Task: estimate the ML-r2SCAN+rVV10 with HSE06 band edges result for Pb(001) on LaPO4(010) (monazite structure).
Answer: electron barrier 3.4 eV

Q: What does ML-r2SCAN+rVV10 with HSE06 band edges give for the tin(100)/strontium oxide (001) interface?
A: The electron barrier is 2.0 eV.

Task: estimate the ML-r2SCAN+rVV10 with HSE06 band edges result for Pt3Sn(111) on NaTaO3(010) (orthorhombic perovskite structure).
Answer: electron barrier 0.9 eV

Q: What does ML-r2SCAN+rVV10 with HSE06 band edges give for the rhodium(001)/lithium phosphate (110) interface?
A: The electron barrier is 4.7 eV.

Task: estimate the ML-r2SCAN+rVV10 with HSE06 band edges result for the iridium(111)/magnesium fluoride (110) interface.
Answer: electron barrier 3.6 eV

Task: estimate the ML-r2SCAN+rVV10 with HSE06 band edges result for the beryllium(0001)/gallium phosphate (01−12) interface.
Answer: electron barrier 2.4 eV

Q: What does ML-r2SCAN+rVV10 with HSE06 band edges give for the thallium(0001)/tantalum(V) nitride (110) interface?
A: The electron barrier is 0.3 eV.

Q: What does ML-r2SCAN+rVV10 with HSE06 band edges give for Fe(110) on ZnAl2O4(001) (spinel structure)?
A: The electron barrier is 2.4 eV.

Q: What does ML-r2SCAN+rVV10 with HSE06 band edges give for Cu(111) on LiGaO2(100) (β-NaFeO2 structure)?
A: The electron barrier is 1.9 eV.

Task: estimate the ML-r2SCAN+rVV10 with HSE06 band edges result for the CuAu(101)/hafnium silicate (101) interface.
Answer: electron barrier 4.1 eV

Q: What does ML-r2SCAN+rVV10 with HSE06 band edges give for the zirconium(0001)/lithium fluoride (001) interface?
A: The electron barrier is 4.8 eV.

Task: estimate the ML-r2SCAN+rVV10 with HSE06 band edges result for Na(110) on GaN(10−10) (wurtzite structure).
Answer: electron barrier 1.0 eV

Q: What does ML-r2SCAN+rVV10 with HSE06 band edges give for Cu(001) on BeO(10−10) (wurtzite structure)?
A: The electron barrier is 5.2 eV.

Task: estimate the ML-r2SCAN+rVV10 with HSE06 band edges result for the nickel(001)/tungsten trioxide (010) interface.
Answer: electron barrier 0.0 eV

Q: What does ML-r2SCAN+rVV10 with HSE06 band edges give for the palladium(001)/baddeleyite-structured hafnium oxide (−111) interface?
A: The electron barrier is 2.6 eV.

Task: estimate the ML-r2SCAN+rVV10 with HSE06 band edges result for the ruthenium aluminide (110)/lithium phosphate (110) interface.
Answer: electron barrier 4.5 eV

Q: What does ML-r2SCAN+rVV10 with HSE06 band edges give for the ruthenium(0001)/lead tungstate (101) interface?
A: The electron barrier is 1.8 eV.

Q: What does ML-r2SCAN+rVV10 with HSE06 band edges give for Rh(111) on ScN(001) (rock salt structure)?
A: The electron barrier is 0.1 eV.

Q: What does ML-r2SCAN+rVV10 with HSE06 band edges give for Ag(001) on CaZrO3(001) (orthorhombic perovskite structure)?
A: The electron barrier is 2.0 eV.

Task: estimate the ML-r2SCAN+rVV10 with HSE06 band edges result for the gold(111)/lithium phosphate (010) interface.
Answer: electron barrier 5.2 eV

Task: estimate the ML-r2SCAN+rVV10 with HSE06 band edges result for the nickel monoaluminide (110)/rutile-structured titanium dioxide (110) interface.
Answer: electron barrier 0.3 eV

Task: estimate the ML-r2SCAN+rVV10 with HSE06 band edges result for the bismuth(0001)/potassium chloride (001) interface.
Answer: electron barrier 3.3 eV

Task: estimate the ML-r2SCAN+rVV10 with HSE06 band edges result for Ir(001) on NaCl(001) (rock salt structure).
Answer: electron barrier 3.2 eV

Q: What does ML-r2SCAN+rVV10 with HSE06 band edges give for the palladium(001)/lithium carbonate (001) interface?
A: The electron barrier is 4.3 eV.

Task: estimate the ML-r2SCAN+rVV10 with HSE06 band edges result for Re(0001) on NaF(110) (rock salt structure).
Answer: electron barrier 3.3 eV

Task: estimate the ML-r2SCAN+rVV10 with HSE06 band edges result for the lead(001)/potassium chloride (110) interface.
Answer: electron barrier 2.9 eV

Q: What does ML-r2SCAN+rVV10 with HSE06 band edges give for the cobalt(0001)/hafnium silicate (101) interface?
A: The electron barrier is 3.7 eV.

Q: What does ML-r2SCAN+rVV10 with HSE06 band edges give for the cobalt aluminide (110)/boron oxide (01−11) interface?
A: The electron barrier is 3.4 eV.

Task: estimate the ML-r2SCAN+rVV10 with HSE06 band edges result for the iridium(001)/barium sulfate (100) interface.
Answer: electron barrier 4.0 eV

Task: estimate the ML-r2SCAN+rVV10 with HSE06 band edges result for the gold(111)/ceria(110) interface.
Answer: electron barrier 1.5 eV

Task: estimate the ML-r2SCAN+rVV10 with HSE06 band edges result for the scandium(0001)/indium tantalate (−111) interface.
Answer: electron barrier 1.1 eV

Task: estimate the ML-r2SCAN+rVV10 with HSE06 band edges result for the lead(111)/zinc metatitanate (0001) interface.
Answer: electron barrier 1.8 eV